Estimated by a model fitted to DFT

Nb (110) [Im-3m]/Pt2Te3 (0001) [R-3m] junction by ML-r2SCAN+rVV10 -> work of separation 2.02 J/m2
TaGe2 (0001) [P6_222]/CuI (111)A [F-43m] junction by ML-r2SCAN+rVV10 (remark: this method failed a lab check: work of separation) -> work of separation 1.03 J/m2
ScPt3 (111) [Pm-3m]/CuAu3 (111) [Pm-3m] junction by ML-r2SCAN+rVV10 -> work of separation 3.45 J/m2
LuMg (100) [Pm-3m]/MgAg (100) [Pm-3m] junction by ML-r2SCAN+rVV10 -> work of separation 2.63 J/m2
R-3 MgTiO3(10-14) on Ia-3 Dy2O3(110) by ML-r2SCAN+rVV10 -> work of separation 1.94 J/m2
Gd2BiO2 (101) [I4/mmm]/MgBe2N2 (10-11) [P-3m1] junction by ML-r2SCAN+rVV10 (remark: this method failed a lab check: work of separation) -> work of separation 0.62 J/m2
SeO2 (100) [P4_2/mbc]/ZrS2 (0001) [P-3m1] junction by ML-r2SCAN+rVV10 -> work of separation 0.19 J/m2
Li(110) on NbN(001) (rock salt structure) by ML-r2SCAN+rVV10 (remark: this method has passed no lab check, and failed one on pairs that react) -> work of separation 1.68 J/m2